Estimated by a model fitted to DFT

Crystal, Theory, Remark, Work per unit area to separate the interface into two free surfaces [J/m^2]
P-6m2 tantalum nitride (10-10)/P4/nmm lead fluorobromide (001), estimated r²SCAN+rVV10, this method failed a lab check: work of separation, 0.34
I4mm BaSrTi2O6(110) [perovskite (100)] on C2/m Al2O3(100), estimated r²SCAN+rVV10, -, 2.08